Estimates, from a fitted model

For each compound: ML-estimated thermal conductivity [W m⁻¹ K⁻¹]; ML-estimated mean atomic volume [Å³]; ML-estimated volume modulus [GPa]
Zn1.88Cd0.12HgSe3, 1.08 24.6 58
SnH8I4O4, 1.24 18.19 13.0
Ag3GdS4, 3.11 20.7 60
TeEuSb, 1.31 32.1 38.8
Cu3NbS3.7Se0.3, 3.19 20.4 44.1
CuFBaBiS3, 0.57 22.4 45.6
Cu3SnP7 (space group P21/m), 3.18 17.82 78
Zn3Si2Te6 (space group P-31c), 1.90 28.8 31.3
Ho4Ge3O12, 3.93 13.48 131
Cs4FeCl6, 0.64 34.5 16.4
Sb2Pt3S2, 8.2 19.94 88
Zn0.97Hg0.03Te, 5.6 28.2 49.4
Gd2.9Fe5Pb0.1O12, 4.12 12.12 156
ScMoSi (space group F-43m), 9.2 16.81 141
Ba3TaCl11, 0.53 27.9 23.3
Rb3NiBi2Br11, 0.313 34.4 14.5